Surrogate-model predictions

According to estimated HSE, Re on Al's site next to interstitial Cr in theta-Al2O3 in C2/m has a binding energy ((Re_Al-Crᵢ)••• from Re_Al• + Crᵢ••, energy released on pairing) of -0.95 eV.